## a-Nb0.9Zr0.1O2.45/monolayer WSe2 stack
ML-r2SCAN with hybrid band edges results
remark: a learned potential made the glass; this method failed a lab check
electron barrier: -0.43 eV

## a-Ti0.7Y0.3O1.59N0.18/Si stack
ML-r2SCAN with hybrid band edges results
remark: a learned potential made the glass; this method failed a lab check
electron barrier: 0.31 eV

## a-Hf0.7Tm0.3O1.85/In2AsP stack
ML-r2SCAN with hybrid band edges results
remark: a learned potential made the glass; this method failed a lab check; 4f levels left out
electron barrier: 3.04 eV

## a-Hf0.9Sc0.1O1.95/4H-SiC stack
ML-r2SCAN with hybrid band edges results
remark: a learned potential made the glass; this method failed a lab check
electron barrier: 0.86 eV

## a-Si0.6Lu0.4O1.8/GaN stack
ML-r2SCAN with hybrid band edges results
remark: a learned potential made the glass; this method failed a lab check
electron barrier: 3.05 eV

## a-Si0.8Dy0.2O1.9/monolayer MoS2 stack
ML-r2SCAN with hybrid band edges results
remark: a learned potential made the glass; this method failed a lab check; 4f levels left out
electron barrier: 2.85 eV

## a-Zn0.9Zr0.1O1.1/GaN stack
ML-r2SCAN with hybrid band edges results
remark: a learned potential made the glass; this method failed a lab check
electron barrier: -0.43 eV

## amorphous La0.7Be0.3O1.35 on GaN
ML-r2SCAN with hybrid band edges results
remark: a learned potential made the glass; this method failed a lab check
electron barrier: 1.82 eV

## a-Al0.7Zn0.3O1.35/4H-SiC stack
ML-r2SCAN with hybrid band edges results
remark: a learned potential made the glass; this method failed a lab check
electron barrier: 0.07 eV

## a-V0.8Y0.2O2.3/GaN stack
ML-r2SCAN with hybrid band edges results
remark: a learned potential made the glass; this method failed a lab check
electron barrier: 0.86 eV

## a-Nb0.6Ge0.4O2.3/GaN stack
ML-r2SCAN with hybrid band edges results
remark: a learned potential made the glass; this method failed a lab check
electron barrier: 1.10 eV

## a-Si0.7Ga0.3O1.85/GaAs stack
ML-r2SCAN with hybrid band edges results
remark: a learned potential made the glass; this method failed a lab check
electron barrier: 2.35 eV